Properties predicted by machine learning for materials that may not exist (not calculations).

[ML-r2SCAN+rVV10 with HSE06 band edges] Cd(0001)/SrMoO4(001) (scheelite type): electron Schottky barrier = 0.78 eV
[ML-r2SCAN+rVV10 with HSE06 band edges] Tl(0001)/GeO2(100) (rutile structure): electron Schottky barrier = -0.32 eV
[ML-r2SCAN+rVV10 with HSE06 band edges] Fe(110)/HfO2(−111) (baddeleyite structure): electron Schottky barrier = 1.89 eV
[ML-r2SCAN+rVV10 with HSE06 band edges] Cu3Au(111)/ZnTiO3(0001) (ilmenite type): electron Schottky barrier = 2.17 eV
[ML-r2SCAN+rVV10 with HSE06 band edges] Pb(111)/BaO-terminated BaSnO3(001) (cubic perovskite type): electron Schottky barrier = -0.13 eV
[ML-r2SCAN+rVV10 with HSE06 band edges] Cr(110)/ScN(001) (rock salt type): electron Schottky barrier = -0.37 eV
[ML-r2SCAN+rVV10 with HSE06 band edges] Ni(111)/SrMoO4(001) (scheelite type): electron Schottky barrier = 0.99 eV
[ML-r2SCAN+rVV10 with HSE06 band edges] Ir(001)/BiOCl(001) (matlockite type): electron Schottky barrier = 0.18 eV
[ML-r2SCAN+rVV10 with HSE06 band edges] Pt(001)/ZrO2-terminated BaZrO3(001) (cubic perovskite type): electron Schottky barrier = 2.36 eV
[ML-r2SCAN+rVV10 with HSE06 band edges] W(110)/MgSiN2(010) (β-NaFeO2 type): electron Schottky barrier = 2.59 eV
[ML-r2SCAN+rVV10 with HSE06 band edges] Pt(001) on SnO2(110) (rutile structure): electron Schottky barrier = 0.23 eV
[ML-r2SCAN+rVV10 with HSE06 band edges] Pb(111)/In2O3(11−20) (corundum structure): electron Schottky barrier = -0.61 eV
[ML-r2SCAN+rVV10 with HSE06 band edges] Li(110)/MgO(110) (rock salt type): electron Schottky barrier = 2.11 eV
[ML-r2SCAN+rVV10 with HSE06 band edges] Al(111)/CaCO3(10−14) (calcite type): electron Schottky barrier = 2.77 eV
[ML-r2SCAN+rVV10 with HSE06 band edges] Co(0001) on LaScO3(100) (orthorhombic perovskite structure): electron Schottky barrier = 2.24 eV
[ML-r2SCAN+rVV10 with HSE06 band edges] Hf(0001)/GaN(11−20) (wurtzite type): electron Schottky barrier = 0.83 eV
[ML-r2SCAN+rVV10 with HSE06 band edges] Pt(001)/SiO2(101) (α-cristobalite structure): electron Schottky barrier = 4.62 eV
[ML-r2SCAN+rVV10 with HSE06 band edges] Li(110)/BaO-terminated BaZrO3(001) (cubic perovskite type): electron Schottky barrier = 0.64 eV
[ML-r2SCAN+rVV10 with HSE06 band edges] Pb(111) on LaGaO3(010) (orthorhombic perovskite structure): electron Schottky barrier = 2.51 eV
[ML-r2SCAN+rVV10 with HSE06 band edges] CuZn(110) on ThO2(110) (fluorite structure): electron Schottky barrier = 3.17 eV
[ML-r2SCAN+rVV10 with HSE06 band edges] V(110) on Si2N2O(110) (sinoite structure): electron Schottky barrier = 3.51 eV
[ML-r2SCAN+rVV10 with HSE06 band edges] RuAl(110)/YAlO3(100) (orthorhombic perovskite type): electron Schottky barrier = 3.28 eV
[ML-r2SCAN+rVV10 with HSE06 band edges] Rh(001)/CdF2(111) (fluorite type): electron Schottky barrier = 0.76 eV
[ML-r2SCAN+rVV10 with HSE06 band edges] Mg(0001)/NaCl(110) (rock salt type): electron Schottky barrier = 2.11 eV